Estimated by a model fitted to DFT

TbMg(110)/cesium oxide (10-14) junction by ML-predicted r²SCAN+rVV10 (remark: this method failed a lab check: work of separation) => W_sep 1 J/m2
Cmcm YGe3(010) on Fd-3m LaRu2(111) by ML-predicted r²SCAN+rVV10 => W_sep 2.8 J/m2
pentatitanium trisilicide (10-10)/calcium pyroniobate (110) junction by ML-predicted r²SCAN+rVV10 (remark: this method failed a lab check: work of separation) => W_sep 2.1 J/m2
Im-3m Li(111) on P63/mmc WS2(0001) by ML-predicted r²SCAN+rVV10 (remark: this method failed a lab check: work of separation) => W_sep 1.1 J/m2
copper vanadium selenide (100)/iron diphosphide (101) junction by ML-predicted r²SCAN+rVV10 => W_sep 1.2 J/m2
rubidium chloride (110)/strontium oxide (100) junction by ML-predicted r²SCAN+rVV10 => W_sep 0.3 J/m2
yttrium sesquicarbide (110)/zinc tin phosphide (110) junction by ML-predicted r²SCAN+rVV10 (remark: this method failed a lab check: work of separation) => W_sep 2.3 J/m2
Fm-3m ScSe(100) on Im-3 IrP3(100) by ML-predicted r²SCAN+rVV10 (remark: this method failed a lab check: work of separation) => W_sep 2.3 J/m2
iron platinum (101)/barium aluminate (10-10) junction by ML-predicted r²SCAN+rVV10 (remark: this method failed a lab check: work of separation) => W_sep 1.3 J/m2
lanthanum monoselenide (100)/Na4OI2(001) junction by ML-predicted r²SCAN+rVV10 (remark: this method failed a lab check: work of separation) => W_sep 0.3 J/m2
SrMg(100)/iron platinum (101) junction by ML-predicted r²SCAN+rVV10 => W_sep 2.7 J/m2
Y4C5(010)/cubic gallium nitride (110) junction by ML-predicted r²SCAN+rVV10 (remark: this method failed a lab check: work of separation) => W_sep 2.1 J/m2
barium triselenide (100)/potassium lanthanum sulfide (10-11) junction by ML-predicted r²SCAN+rVV10 => W_sep 0.8 J/m2
ruthenium(10-11)/nickel subsulfide (10-11) junction by ML-predicted r²SCAN+rVV10 => W_sep 3.2 J/m2
chromium tetraboride (001)/magnesium telluride (10-10) junction by ML-predicted r²SCAN+rVV10 (remark: this method failed a lab check: work of separation) => W_sep 1.1 J/m2
AlGaN2(100) [wurtzite (11-20)]/trigonal germanium dioxide (10-10) junction by ML-predicted r²SCAN+rVV10 => W_sep 3.3 J/m2